ML-HSE predicts that a carbon-on-arsenic substitution (CAs) in Ag3 As1 Se4 [Pmn2$_{1}$, #31] (remark: further charges may be stable) has a charge-state transition level (-/0) referenced to the VBM of 0.16 eV.